Rough figures, taken from calculations and perturbed at random

Within approximate HSE06, the first-neighbour pair formed by Ti occupying one Hf site and Ca occupying one Hf site in monoclinic HfO2 (remark: the host may rearrange around Ca_Hf–Ti_Hf(+1); the host may rearrange around Ca_Hf(0)) is found to have a binding energy (positive if they attract) (Ca_Hf(0) + Ti_Hf(+1) → Ca_Hf–Ti_Hf(+1)) of 0.97 eV.

Within approximate HSE06, a complex of Cl on the O sublattice and one Na atom in place of a host Cu atom at nearest-neighbour separation in Cu2O (Pn-3m) is found to have a binding energy for all-neutral constituents of 0.48 eV.